Estimated by a model fitted to DFT

According to ML-estimated r²SCAN+rVV10, Immm Na2PtO2(010) on Fm-3m PbSe(100) has an interface separation energy of 0.8 J m-2.

According to ML-estimated r²SCAN+rVV10, bct In(110) covered by D019 Ti$_{3}$Al(10$\bar{1}$0) has an interface separation energy of 2.7 J m-2.

According to ML-estimated r²SCAN+rVV10, Mg(0001) on top of orthorhombic perovskite-type LaScO$_{3}$(100) (remark: this method failed a lab check: a work of adhesion's change between two substrates) has a work of interfacial separation per unit area of 1 J m-2.

According to ML-estimated r²SCAN+rVV10, t-ZrO$_{2}$(100) covered by hexagonal Ti$_{2}$GaC(0001) (remark: this method failed a lab check: work of separation) has an interface separation energy of 2.6 J m-2.

According to ML-estimated r²SCAN+rVV10, tetragonal HfH$_{2}$(101) covered by hexagonal SrAg$_{5}$(0001) has an interface separation energy of 1.9 J m-2.

At the ML-estimated r²SCAN+rVV10 level, orthorhombic Zn$_{2}$SnO$_{4}$(010) [spinel (110)] covered by cubic NbRuSb(110) shows an interface separation energy of 2.9 J m-2.

According to ML-estimated r²SCAN+rVV10, B2 SmRh(110) covered by monoclinic CuAl(11$\bar{2}$) has an interface separation energy of 2.8 J m-2.

At the ML-estimated r²SCAN+rVV10 level, α-Ti$_{3}$SiC$_{2}$(10$\bar{1}$2) covered by orthorhombic Pd$_{2}$B(010) shows an interface separation energy of 3.1 J m-2.